Rough figures, taken from calculations and perturbed at random

## hexagonal La2O3 (P-3m1), empty La lattice site in the first coordination shell of the Al_La substitutional defect
approximate HSE06 results
remark: the host may rearrange around Al_La–v_La(0); the host may rearrange around Al_La–v_La(-1); Al_La–v_La can rearrange into a lower defect
transition level above valence band (0/-1): 0.76 eV

## GaN (P63mc), La_Ga bound to a nearest-neighbour Ga vacancy in the -3 charge state, wurtzite
approximate r2SCAN results
migration energy (within the (0 0 1) plane): 2.79 eV

## α-Al2O3, Ca_Al-Si_Al complex
approximate HSE06 results
depth of the 0/-2 level below the CBM: 0.37 eV

## HfO2 (Pca21), nearest-neighbour configuration of one Sr atom in place of a host Hf atom and the N-on-O substitution
approximate HSE06 results
pair binding energy at total charge -1: 0.9 eV

## 4H-SiC (P63mc), Cl on C's site next to P on C's site
approximate HSE06 results
binding energy associated with Cl_C(-1) + P_C(+1) + e⁻ → Cl_C–P_C(-1): 0.47 eV

## ZrO2 (P42/nmc), interstitial Cu with charge +2, tetragonal, unpaired electrons: 1
approximate r2SCAN results
remark: r2SCAN's barrier changed by +0.36 eV from the smaller supercell to the larger, so it may not be converged in the cell's size; With this defect the whole of the smaller supercell can distort from the tetragonal structure, and fall in r2SCAN by 0.7 eV; The lowest form's or the saddle's largest moves, in the smaller cell and then in HSE06, add up to over 0.8 Å, so HSE06's value is less sure
long-range migration barrier (in all three dimensions): 1.9 eV

## β-Ga2O3, substitutional Be on the Ga sublattice paired with Ge in place of one Ga atom
approximate HSE06 results
binding energy of the neutral pair: 3.43 eV

## diamond cubic Si (Fd-3m), substitutional Sb on the Si site as a nearest neighbour of the Te_Si substitutional defect
approximate HSE06 results
binding energy (positive if they attract) (Sb_Si(+1) + Te_Si(+1) → Sb_Si–Te_Si(+2)): -0.21 eV

## wurtzite ZnO, Ca_Zn + V_Zn complex in charge state -2
approximate HSE06 results
migration barrier (within the (0 0 1) plane): 1.5 eV

## HfZrO4 (Pc), vacancy of O next to a vacancy of O, an ordered alloy
approximate HSE06 results
reaction energy gain for v_O(0) + v_O(0) → v_O–v_O(0): 0.21 eV